Approximate values: calculated results with some random noise added.

Applied to the Hᵢ–Hᵢ pair in cuprite Cu₂O, approximate HSE gives the E_bind for neutral defects (energy released on pairing) as 1.48 eV.
The approximate HSE result for the E_bind for neutral defects (energy released on pairing) of the Ca(Zr)–F(O) pair in monoclinic O₂Zr (remark: the host may rearrange around Ca_Zr(0)) is about 3.85 eV.
The approximate HSE value of the E_bind for neutral defects (energy released on pairing) for the Al(Y)–Ge(Y) pair in cubic O₃Y₂ (Ia-3) is about 1.08 eV.
Within the approximate HSE approximation, the E_bind for neutral defects (energy released on pairing) for Y on Al's site next to Zr on Al's site in wurtzite AlN (P63mc) takes the value about 0.14 eV.
For the Au(Si)–Bi(Si) pair in c-Si, the E_bind for neutral defects (energy released on pairing) at the approximate HSE level of theory is 1.03 eV.
In this work, the E_bind for neutral defects (energy released on pairing) for the Vac(Ga)–Hᵢ pair in β-Ga₂O₃ (C2/m) (remark: v_Ga–H_i can rearrange into a lower defect; v_Ga can rearrange into a lower defect) at the approximate HSE level is 4.5 eV.
The short answer is that the approximate HSE E_bind for neutral defects (energy released on pairing) for the Al(In)–Ga(In) pair in bixbyite In₂O₃ (Ia-3) is 0.1 eV.
